Compound & Symmetry & Case & Theory & Remark & Result \\
\hline
non-crystalline Y$_{0.4}$Si$_{0.26}$Sr$_{0.25}$Ti$_{0.09}$O$_{1.55}$ & - & - & ML-hybrid DFT (HSE06) & a learned potential made the glass & estimated gap with tail states 4.84 eV \\
hexagonal Y$_5$Ge$_3$S & P6$_3$/mcm, hexagonal & migration of the sulfur vacancy, path: the easiest & ML-r²SCAN on a learned potential's paths & - & E$_m$ 2.53 eV \\
ErPt$_2$ contact to InAs(110) & - & - & ML-r²SCAN with HSE06 band edges & this method failed a lab check; 4f levels left out & n-type barrier height -0.48 eV \\
Rb2TiW2TeO12 & C2/m & (101) surface & ML-DFT (r2SCAN) & - & γ$_{surf}$ 0.83 J/m² \\
trigonal Ta$_2$C (10-11) & P-3m1, trigonal & - & ML-DFT (r2SCAN) & - & work function Φ 4.20 eV \\
orthorhombic Sr$_3$SnO & Pnma, orthorhombic & - & ML-DFT (r2SCAN) & - & ε(0) 25.9 \\
rhombohedral Sc$_4$Cu$_2$AuAl & R-3m, rhombohedral & - & ML-DFT (r2SCAN) & - & plasma energy ħω_p 3.74 eV \\
NaLi2TaSe4 & P-42m & (201) surface & ML-DFT (r2SCAN) & - & ionization potential 5.29 eV \\
amorphous Ge9Sb7Te75Se9 & - & - & ML-r²SCAN+rVV10 & a learned potential made the glass & formation energy 0.06 eV/atom \\
Cu(111) coating on Ta-terminated Ta$_2$AlC(0001) & - & - & ML-r²SCAN+rVV10 & this method failed a lab check & W$_{sep}$ 4.43 J/m² \\
TaNbS3 & P6322 & - & ML-DFT (r2SCAN) & - & bulk modulus K 113 GPa \\
rhombohedral MgCN$_2$(01-12) covered by orthorhombic Ru$_5$Si$_3$(010) & - & - & ML-r²SCAN+rVV10 & this method failed a lab check & W$_{sep}$ 0.86 J/m² \\